Estimates, from a fitted model

# ML-estimated band gap E_g [electron volts]; ML-estimated volume per atom V₀ [Å³ per atom]; ML-estimated θ_D [K]
Ca2NdCu2NbO8 is 1.8 12.21 451
Li0.9Na0.1F is 12.2 8.78 650
Eu2.9Sr0.1Ga2P4 is 0.67 23.8 287
BaCdGeSe4 is 2.6 29.5 186
Ba4Sb3S8Br is 2.1 28.9 208
CsEuTaSe4 is 1.5 32.2 137
Tb3NdS6 is 2.3 22.8 289
Ca2MgB1.6Al0.4O6 is 7.0 10.72 616
Te2As2O9 is 3.9 13.94 327
Dy8Zn4Mg5O21 is 5.0 12.13 453
BaLi0.7Na0.3P is 1.5 26.3 277
In2AgSe3F is 1.5 23.6 170
Zn2Cu6P6O23 is 2.7 11.10 452
Ti0.7Al0.3O2 is 3.2 10.54 754
Ca0.9Cd0.1La2S4 is 2.7 23.4 289
EuRb2GeSe4 is 2.0 31.7 161
CdInSe3 is 1.6 26.8 178
RbCeGeSe4 is 2.1 30.5 168
Mg9In2Sb8 is 0.71 27.8 218
Ga0.15In1.85Te3 is 1.1 35.0 160
VGa0.1Cu3Se2O1.9 is 1.2 17.71 256
Ru0.6Re0.4O1.95 is 0.49 10.61 497
CoSbSe3 is 0.8 22.3 209
As4.75K4Ni4P14.25 is 0.8 21.0 292
CdSi2 is 0.9 20.5 344
KTiCu3O4 is 2.2 13.95 316
Ba6Al2SnSe11 is 2.2 30.2 194
K2Yb2TiI12 is 1.7 42.2 97.7
BaZnSeO is 3.3 21.6 252
Rb0.25K0.75NbSe2O7 is 3.9 15.76 300
AgZnN (F-43m) is 0.9 13.55 305
Zr0.94Hf0.06Cl4 is 4.5 27.9 174